Surrogate-model predictions

According to ML-estimated r2SCAN, Pt interstitial in the 0 charge state in Sc2O3 (bixbyite) has a kinetic barrier to long-range diffusion of 1.62 eV.
At the surrogate HSE06 level, the nearest-neighbour pair of a single Fe atom replacing In and P occupying one In site in zinc-blende InP (remark: shallow levels aren't counted) shows a 0/-1 thermodynamic level (from VBM) of 1.32 eV.
According to ML-r2SCAN, vanadium interstitial migration in monoclinic hafnium oxide (q = +2) has a migration barrier of 2.87 eV.
According to surrogate HSE06, Mo at a site normally held by Ga next to F occupying one O site in beta-Ga2O3 (C2/m) has a charge-conserving binding energy for F_O(+1) + Mo_Ga(+1) → F_O–Mo_Ga(+2) of -0.49 eV.
At the surrogate r2SCAN level, vacancy-mediated S_O (V_O partner) in charge state -2 in Y2O3 (Ia-3) (bixbyite) shows a hopping barrier for long-range diffusion of 3.13 eV.
At the surrogate HSE06 level, one Te atom in place of a host O atom in the first coordination shell of Sr occupying one Zr site in monoclinic ZrO2 shows a defect-pair binding energy for Sr_Zr(0) + Te_O(+4) → Sr_Zr–Te_O(+4) of 2.81 eV.
According to ML-estimated r2SCAN, the Se_N-V_N pair carrying total charge +2 in orthorhombic Si2N2O has a migration barrier of 4.39 eV.
At the estimated HSE06 level, a complex of S replacing a Si atom and a K atom at an interstitial site in silicon (remark: shallow levels aren't counted) shows a thermodynamic charge transition level (+2/+1) from the valence band of 0.13 eV.
At the ML-HSE06 level, a single As atom replacing O with the N_i defect as its nearest neighbour in wurtzite ZnO shows an equilibrium binding energy at mid-gap of 1.12 eV.
At the ML-estimated HSE06 level, the C_N-Zr_B complex in h-BN (P63/mmc) shows a binding energy for C_N(-1) + Zr_B(-1) → C_N–Zr_B(-2) of -0.5 eV.
At the estimated HSE06 level, the Na_i-Na_i pair in zinc-blende SiGe (an ordered alloy) shows a binding energy of the pair in charge state 0 of 0.04 eV.
According to surrogate r2SCAN, N substituting S and migrating via a S vacancy in charge state -1 in zinc-blende ZnS has a kinetic barrier to long-range diffusion of 2.64 eV.
According to ML-HSE06 hybrid DFT, Fe at an interstitial site complexed with vanadium at an interstitial site in periclase (magnesium oxide) (remark: shallow levels aren't counted) has a (2+/3+) CTL above the VBM of 3.47 eV.
According to surrogate HSE06, the nearest-neighbour pair of the Cl_F substitutional defect and substitutional O on the F site in fluorite CaF2 (remark: shallow levels aren't counted) has a transition level for +2/+1 relative to the VBM of 1.5 eV.
According to ML-HSE06, lithium on the silicon site next to a missing oxygen atom in alpha-quartz SiO2 (P3221) has a binding energy of the complex formed via Li_Si(-1) + v_O(+2) → Li_Si–v_O(+1) of 5 eV.
According to ML-estimated r2SCAN, mobile interstitial Pd carrying total charge 0 in orthorhombic YF3 has a migration barrier of 0.82 eV.